Calculated results with some random noise added

Calculations on platinum interstitial migration in zinc blende BAs (F-43m) (net charge 0) with approximate r²SCAN yield a migration barrier (in all three dimensions) of 0.99 eV. Calculations on C on S's site next to N on S's site in 2H-WS2 (P63/mmc) with approximate HSE06 (remark: C_S–N_S(-2) has its parts in two layers) yield a transition level above valence band (-1/-2) of 0.91 eV. Calculations on a vacancy of As next to interstitial H in zinc-blende GaAs (F-43m) with approximate HSE06 (remark: v_As–H_i can rearrange into a lower defect) yield a transition level above valence band (+2/0) of 0.55 eV. Calculations on Ti migration by the interstitial mechanism in InP (F-43m) (zinc-blende, charge +4) with approximate r²SCAN yield a migration barrier (in all three dimensions) of 2.14 eV. With approximate HSE06, we obtain for silicon on the scandium site adjacent to silicon on the scandium site in cubic Sc2O3 a binding energy (positive if they attract) (Si_Sc(+1) + Si_Sc(+1) → Si_Sc–Si_Sc(+2)) of -0.36 eV. With approximate HSE06, we obtain for boron on the silicon site adjacent to titanium on the hafnium site in hafnon (HfSiO4) a transition level above valence band (-2/-3) of 6.52 eV. Calculations on hafnium on the silicon site adjacent to an interstitial copper atom in low quartz (SiO2) with approximate HSE06 (remark: the host may rearrange around Hf_Si–Cu_i(-1); the host may rearrange around Cu_i(-1)) yield a binding energy (positive if they attract) (Hf_Si(0) + Cu_i(-1) → Hf_Si–Cu_i(-1)) of 0.75 eV. Calculations on carbon on the oxygen site adjacent to an interstitial hydrogen atom in bixbyite In2O3 (Ia-3) with approximate HSE06 (remark: the host may rearrange around C_O–H_i(+5); C_O–H_i(+5) may not be converged; the host may rearrange around C_O–H_i(+3)) yield a transition level above valence band (+5/+3) of 2.01 eV. With approximate HSE06, we obtain for lithium on the gallium site adjacent to an interstitial lithium atom in monoclinic Ga2O3 a binding energy (positive if they attract) (between neutral defects) of 4.28 eV. Calculations on fluorine on the oxygen site adjacent to silicon on the hafnium site in monoclinic HfO2 with approximate HSE06 yield a binding energy (positive if they attract) (between neutral defects) of 1.12 eV. With approximate r²SCAN, we obtain for vacancy-mediated tantalum diffusion on the germanium sublattice in rutile GeO2 (P4_2/mnm) (triply negative) a migration barrier (along [0 0 1]) of 4.25 eV. With approximate HSE06, we obtain for carbon on the aluminum site adjacent to a missing oxygen atom in α-Al2O3 (remark: C_Al–v_O(-1) can rearrange into a lower defect; C_Al–v_O(-2) can rearrange into a lower defect; C_Al–v_O can rearrange into a lower defect) a transition level above valence band (-1/-2) of 6.4 eV. With approximate HSE06, we obtain for magnesium on the boron site adjacent to a missing boron atom in h-BN (remark: Mg_B–v_B(0) can rearrange into a lower defect; Mg_B–v_B(0) has rearranged away from the named sites; Mg_B–v_B can rearrange into a lower defect; v_B can rearrange into a lower defect) a binding energy (positive if they attract) (between neutral defects) of 3.5 eV. Calculations on nitrogen on the oxygen site adjacent to a missing lanthanum atom in hexagonal La2O3 (P-3m1) with approximate HSE06 (remark: the host may rearrange around N_O–v_La(0)) yield a transition level above valence band (+1/0) of 2.53 eV. Calculations on fluorine on the oxygen site adjacent to tin on the zinc site in wurtzite ZnO (P6_3mc) with approximate HSE06 yield a binding energy (positive if they attract) (F_O(+1) + Sn_Zn(+2) → F_O–Sn_Zn(+3)) of -1.3 eV. Calculations on fluorine on the oxygen site adjacent to nitrogen on the oxygen site in hafnium zirconium oxide HfZrO4 (Pc) (ordered alloy structure) with approximate HSE06 (remark: the host may rearrange around F_O–N_O(+6); F_O–N_O(+6) may not be converged) yield a transition level below conduction band (+6/+4) of 4.59 eV. Calculations on Ga migration by the vacancy mechanism in Ru (P63/mmc) (hcp, on Ru's site, paired with a vacancy of Ru) with approximate r²SCAN yield a migration barrier (in all three dimensions) of 1.89 eV. With approximate HSE06, we obtain for beryllium on the aluminum site adjacent to carbon on the nitrogen site in wurtzite AlN a binding energy (positive if they attract) (Be_Al(0) + C_N(0) → Be_Al–C_N(0)) of 1.16 eV. Calculations on magnesium on the silicon site adjacent to an interstitial oxygen atom in beta-Si3N4 (P6_3/m) with approximate HSE06 (remark: Mg_Si–O_i(+1) can rearrange into a lower defect; Mg_Si–O_i can rearrange into a lower defect) yield a binding energy (positive if they attract) (Fermi level at the valence band's top) of 1.67 eV. Calculations on phosphorus on the sulfur site adjacent to a missing sulfur atom in 2H-MoS2 with approximate HSE06 (remark: P_S–v_S(-2) has its parts in two layers; P_S–v_S(-3) has its parts in two layers) yield a transition level above valence band (-2/-3) of 1.57 eV. With approximate r²SCAN, we obtain for gold interstitial migration in rock salt MgO (Fm-3m) (singly negative) a migration barrier (in all three dimensions) of 1.1 eV. With approximate HSE06, we obtain for a vacancy of Al next to a vacancy of O in rhombohedral LaAlO3 (R-3c) a binding energy (positive if they attract) (v_Al(-3) + v_O(+1) → v_Al–v_O(-2)) of 1 eV. Calculations on Zr on Y's site in cubic Y2O3 (Ia-3) with approximate HSE06 yield a transition level above valence band (+1/0) of 5.37 eV. Calculations on a substitutional carbon atom adjacent to a substitutional gallium atom in diamond-cubic Ge (Fd-3m) with approximate HSE06 yield a binding energy (positive if they attract) (Fermi level at mid-gap) of 0.93 eV. With approximate HSE06, we obtain for beryllium on the silicon site adjacent to nitrogen on the carbon site in 4H-SiC (P6_3mc) a transition level above valence band (0/-1) of 0.56 eV. With approximate HSE06, we obtain for fluorine on the oxygen site adjacent to an interstitial fluorine atom in monoclinic ZrO2 (P2_1/c) (remark: F_O–F_i can rearrange into a lower defect) a transition level above valence band (0/-1) of 4.67 eV. Calculations on Zn on Ga's site next to interstitial H in zinc-blende GaSb (F-43m) with approximate HSE06 yield a binding energy (positive if they attract) (Zn_Ga(-1) + H_i(+1) → Zn_Ga–H_i(0)) of 0.53 eV. With approximate HSE06, we obtain for carbon on the nitrogen site adjacent to cadmium on the gallium site in hexagonal GaN a transition level above valence band (-1/-2) of 2 eV. Calculations on vacancy-mediated rhenium diffusion on the titanium sublattice in rock salt TiN (Fm-3m) with approximate r²SCAN yield a migration barrier (in all three dimensions) of 4.18 eV. With approximate r²SCAN, we obtain for chromium interstitial migration in orthorhombic Si2N2O (Cmc2_1) (doubly positive, unpaired electrons: 4) a migration barrier (along [0 0 1]) of 0.24 eV. With approximate HSE06, we obtain for a substitutional gold atom adjacent to an interstitial hydrogen atom in c-Si (remark: at or just beyond a band edge in HSE06) a transition level above valence band (+2/+1) of -0.25 eV. Calculations on Ga on Sn's site next to a vacancy of O in rutile SnO2 (P42/mnm) with approximate HSE06 yield a binding energy (positive if they attract) (Ga_Sn(0) + v_O(+2) → Ga_Sn–v_O(+2)) of 0.69 eV.